Mg<sub>3</sub>In<sub>2</sub>S<sub>6</sub> (P-3m1, trigonal), T = 300 K by ML-DFT (r2SCAN) → lattice thermal conductivity κ<sub>l</sub> in the absence of isotopic disorder 4.8 W m⁻¹ K⁻¹
tetragonal CuGaSe<sub>2</sub>(101) with an α-CaF<sub>2</sub>(111) overlayer by ML-r²SCAN+rVV10 with HSE06 band edges → valence band offset E<sub>v</sub>(film) − E<sub>v</sub>(substrate) -4.91 eV
monolayer WS2 on IrTe2 by ML-r²SCAN+rVV10 → unrelaxed interfacial cleavage energy 0.30 J/m²
ScWN<sub>3</sub> (P2<sub>1</sub>/m, monoclinic), S at the N position by ML-hybrid DFT (HSE06) (remark: further charges may be stable) → (1+/0) charge transition level above the VBM 2.25 eV
rhombohedral Ni<sub>3</sub>C(01-12) on a monoclinic Zn<sub>2</sub>V<sub>2</sub>O<sub>7</sub>(021) substrate by ML-r²SCAN+rVV10 (remark: this method failed a lab check) → work of separation 1.77 J/m²
amorphous As26Ge11Pd56Se7 by ML-r²SCAN+D3 (remark: a learned potential made the glass) → predicted band gap excluding tail states 2.24 eV
ZnWN2 (P63/mmc), Nb on W's site by ML-r²SCAN with HSE06 band edges (remark: further charges may be stable) → (0/1-) charge transition level above the VBM 0.00 eV
Ti<sub>3</sub>PdZn<sub>2</sub> (Pmmm, orthorhombic), (121) facet by an ML model of the study of adsorption in HSE06+D4 (starting from r²SCAN+rVV10's structures) → S adsorption energy (HSE06+D4) -3.45 eV
film of largely disordered Ti<sub>3</sub>Sc on a-HfO<sub>2</sub> by ML-DFT (r2SCAN) (remark: a learned potential made the glass; this method failed a lab check) → gate electrode EWF 3.51 eV
monolayer GaSe on AuAl2(111) by ML-r²SCAN+rVV10 with HSE06 band edges (remark: this method failed a lab check) → electron injection barrier 0.74 eV
zirconium (P6/mmm, hexagonal), isolated Co solute atom by ML-DFT (r2SCAN) → solution enthalpy referenced to the pure solute element 0.89 eV
Ca<sub>8</sub>Pt<sub>3</sub>Au<sub>2</sub> (Cmmm, orthorhombic) by ML-DFT (r2SCAN) → ħω_p 2.71 eV
LiCuSe (Pnma, orthorhombic), T = 300 K by ML-r²SCAN+rVV10 → lattice thermal conductivity κ<sub>l</sub> in the absence of isotopic disorder 1.10 W m⁻¹ K⁻¹
BaNaSeF (P4/nmm, tetragonal), (101) facet, from the bulk band edges by ML-hybrid DFT (HSE06) → ionisation energy 4.60 eV
lutetium metaphosphate (Cc, monoclinic) by ML-DFT (r2SCAN) → ε<sub>s</sub> 5.58
SrMnB<sub>2</sub>O<sub>5</sub> (P2, monoclinic), (102) facet, from the bulk band edges by ML-r²SCAN+U → ionisation energy 4.69 eV
Sr<sub>3</sub>Al<sub>11</sub>ZnSi<sub>22</sub>Pd<sub>2</sub> (C2/m, monoclinic) by ML-DFT (r2SCAN) → formation energy from the elements -0.19 eV/atom
a-GeGaYO<sub>x</sub> (Ge:Ga:Y = 52:38:10) by ML-DFT (r2SCAN) (remark: a learned potential made the glass) → low-frequency dielectric constant 9.9
Na(110)–SnO2-terminated BaSnO<sub>3</sub>(001) interface by ML-r²SCAN+rVV10 with HSE06 band edges → electron injection barrier -0.74 eV
BaCaSi (Pnma, orthorhombic), neutral Ca vacancy, under calcium-rich conditions by ML-DFT (r2SCAN) → formation enthalpy 2.41 eV
Be(0001) on SiO2(001) (α-cristobalite structure) by ML-r²SCAN+rVV10 (remark: this method failed a lab check) → work of separation 1.79 J/m²
Ba24IrZr2RuO32 (P4/mmm) by ML-r²SCANh → formation energy from the elements -2.78 eV/atom
a-Ge–As–S (21 at.% Ge, 16 at.% As and 63 at.% S) by ML-r²SCAN+D3 (remark: a learned potential made the glass) → energy of formation -0.20 eV/atom
Fm-3m ZrC(100) on Pm-3m BaZrO3(100), fit 3 by ML-r²SCAN+rVV10 (remark: this method failed a lab check) → work of separation 1.83 J/m²